{"compound": "CoGa2YSrGe", "space_group": "No. 38", "method": "ML-r2SCAN", "shear modulus [GPa]": 43.2}
{"compound": "amorphous Sn49Zn23Ta21Ga7 oxide", "method": "ML-r2SCAN with HSE06's shift", "remark": "a learned potential made the glass; this method failed a lab check", "predicted Tauc gap [eV]": 3.27}